Output of a DFT surrogate (not calculations).

[ML-DD-RSH-CAM] Ga3O3N [R-3m], In_Ga center (remark: further charges may be stable): (0/-) thermodynamic transition level above the valence band edge = 4.8 eV
[ML-HSE06] Ba3(BO3)As [P6_3/mmc], C_As center (remark: further charges may be stable): (0/-) thermodynamic transition level above the valence band edge = 1.4 eV
[ML-r2SCAN+rVV10 with HSE06 band edges] BaTe2 [C2/c], V_Ba center (remark: further charges may be stable): (0/-) thermodynamic transition level above the valence band edge = 0.3 eV
[ML-HSE06] Bi3YTe6 [R-3m], F on Te's site (remark: further charges may be stable): (0/-) thermodynamic transition level above the valence band edge = 1.0 eV